| Formula | Symmetry | System | Functional | Remark | Result |
|---|---|---|---|---|---|
| titanium nickel tin (TiNiSn) | Pm, No. 6 | - | ML-r2SCAN | - | formation enthalpy -0.47 eV per atom |
| Ru(0001)/Pd2Si(0001) (Fe2P structure) interface | - | - | ML-r2SCAN+rVV10 | this method failed a lab check | separation work 3.68 J m⁻² |
| AgGaS2(101) on CoAl2O4(111) | - | - | ML-r2SCAN+rVV10 | this method failed a lab check | ideal work of separation (W_sep) 1.29 J m⁻² |
| Fe-Y-Al glass (25 at.% Y and 15 at.% Al, balance Fe) | - | - | ML-r2SCAN | a learned potential made the glass; the modulus is about 15% above a fully relaxed glass's | Young's modulus E 80 GPa |
| amorphous SiAlON (27.5 at.% Si, 8.2 at.% Al, 58.5 at.% O and 5.8 at.% N) | - | - | ML-r2SCAN | a learned potential made the glass | ε(0) 4.81 |
| AlGaGe3Se2 | Pm | - | ML-r2SCAN+rVV10 | - | isotropic average of the lattice thermal conductivity tensor at 300 K without isotopic disorder (phonon Boltzmann equation, r2SCAN meta-GGA) 13.0 W m⁻¹ K⁻¹ |
| NbP(101) on a WSe2(0001) substrate | - | - | ML-r2SCAN+rVV10 with HSE06 band edges | this method failed a lab check | Ec − EF at the interface 0.57 eV |
| RbAs2O8P | C2/m, No. 12 | - | ML-r2SCAN+rVV10 | - | modulus of elasticity in shear 30.2 GPa |
| ordered ZnW0.5Mo0.5O3 | P21/c, No. 14 | 300 K | ML-r2SCAN+U | - | isotopically pure lattice thermal conductivity 4.0 W m⁻¹ K⁻¹ |
| GaZnON | Pca21, No. 29 | Cu substitutional on Zn | ML-r2SCAN with HSE06 band edges | further charges may be stable | acceptor level (-1/0) above Ev 2.29 eV |
| hafnium silicate (HfSiO4) | I41/amd, No. 141 | P substitutional on Si | ML-DD-RSH-CAM | further charges may be stable | donor level (0/+1) above Ev 7.40 eV |
| ordered InSb0.25P0.75 | P-43m, No. 215 | In hopping between interstitial positions, path: the easiest | ML-r2SCAN+rVV10 on a learned potential's paths | - | migration energy barrier 0.64 eV |
| ordered Rb1.5Na0.5CrO4 | P-3m1, No. 164 | Cr monovacancy | ML-HSE06 | further charges may be stable | acceptor level (-1/0) above Ev 4.01 eV |
| oxygen in tungsten at 600 K | - | - | ML-r2SCAN | - | Gibbs free energy of grain boundary segregation -3.16 eV |
| half-Heusler RhMnSb | - | - | ML-r2SCAN | - | plasma frequency 5.37 eV |
| Ta4Ag3Hf4N2 | P-3m1 | - | ML-r2SCAN | - | modulus of elasticity in shear 74 GPa |